Formula, Symmetry, System, Functional, Remark, Result
Y2NiPtS6, P2_1/c, -, ML-r²SCAN+U, without LO-TO splitting, highest zone-center phonon frequency 367 cm-1
CaNiSn, P21/c, -, "ML-r²SCAN, from the Fermi surface", -, mean plasma frequency 2.46 eV
amorphous Sb89Mg11 oxide, -, -, an ML model of a learned potential, -, density 4.32 g/cm³
Pr(CN2)F, Cmcm, -, ML-r²SCAN+rVV10, -, mean electron effective mass 0.82 m_e
Nb2NiAs, Pnma, -, ML-r2SCAN, -, bulk modulus 204 GPa
CdZrO3 (cadmium zirconate), Pnma, (211) slab, ML-r2SCAN, -, ionization energy 6.32 eV
crystalline CoNb/HfO2 interface, -, -, ML-r2SCAN, a learned potential made the glass; this method failed a lab check, effective work function 3.94 eV
Ba2Si3O8 (dibarium trisilicate), P2_1/c, Cl_O, ML-r²SCAN with HSE06 band edges, further charges may be stable, transition level above valence band (0/-1) 4.77 eV
Mg2U6Ga6NiO18, P-1, -, ML-r2SCAN, -, estimated band gap 0.04 eV
melt-quenched amorphous Si0.63Al0.32Sr0.05O1.79, -, -, ML-r2SCAN, a learned potential made the glass, formation energy -3.00 eV/atom
melt-quenched amorphous Ge0.36Ta0.35Hf0.24Sn0.05O2.17, -, -, ML-r²SCAN with HSE06's shift, a learned potential made the glass; this method failed a lab check, estimated Tauc gap 4.92 eV
CaI2 (calcium iodide), R-3m, "(0001) slab, from the bulk band edges", ML-r²SCAN+U+rVV10, -, ionization energy 6.82 eV
Ca24CoSn3As2P6O4, P2_1/c, -, ML-r2SCAN, -, plasma frequency 0.73 eV
ErMoO4Cl, C2/m, -, ML-r2SCAN, without LO-TO splitting, highest zone-center phonon frequency 973 cm-1
Ti6AuSi(111), Pm-3, -, ML-PBEsol, -, work function 3.61 eV
MgSb2S4, Fd-3m, -, ML-HSE06, -, estimated band gap 1.74 eV
P63/mmc AuSn(0001) on R-3m Bi2Te2S(0001), -, -, ML-r²SCAN+rVV10 with HSE06 band edges, this method failed a lab check, electron barrier -0.75 eV
amorphous As29Ge24Sb7S37Se3, -, -, ML-r²SCAN+D3, a learned potential made the glass, formation energy -0.08 eV/atom
Y5ScSe6(31-1), C2/m, -, ML-RPBE, -, adsorption energy of H by RPBE -0.04 eV
Ra14Mg14GaAs15O11, P63/mmc, -, ML-r2SCAN, -, electronic permittivity 6.72
MnAl2SeO8, Cmmm, -, ML-r²SCAN+U, -, estimated band gap 1.29 eV
KB2HO3(101), Immm, from the bulk band edges, ML-r2SCAN, -, ionization energy 6.15 eV
"melt-quenched amorphous silicon-boron-nitrogen-hydrogen (58 at.% Si, 8 at.% B, 6 at.% N and 28 at.% H, 2.027 g/cm3)", -, -, ML-r²SCAN+rVV10, a learned potential made the glass, formation energy 0.08 eV/atom
Si0.48Al0.27Y0.25Ox glass, -, -, ML-r2SCAN, a learned potential made the glass, formation energy -3.20 eV/atom
melt-quenched amorphous Hf0.4Al0.33Zr0.27O1.83, -, -, ML-r²SCAN+rVV10, a learned potential made the glass, Young's modulus 148 GPa
Zr3W3Sb4Te10, R3m, carriers: electrons, "ML-HSE06 with spin-orbit coupling where it matters, over all directions", -, mean electron effective mass 0.56 m_e
Y5Ag, P-3m1, -, ML-r2SCAN, -, bulk modulus 45.3 GPa
"Ti–P–Se glass (22 at.% Ti, 6 at.% P and 72 at.% Se)", -, -, ML-r²SCAN+rVV10, a learned potential made the glass, Young's modulus 23.6 GPa
C2H5O5P, P2_12_12_1, -, ML-r²SCAN+rVV10, -, bulk modulus 21.8 GPa
F-43m AlP(111)A on R-3m BaTiF6(11-20), -, -, ML-r²SCAN+rVV10 with HSE06 band edges, -, valence offset (film less substrate) 5.55 eV
WO3 (tungsten trioxide), P2_1/c, "(010) slab, from the bulk band edges", ML-HSE06, -, ionization energy 9.25 eV
NiAl(110)/KTaO3(110) (cubic perovskite type), -, -, ML-r²SCAN+rVV10 with HSE06 band edges, -, electron barrier -0.42 eV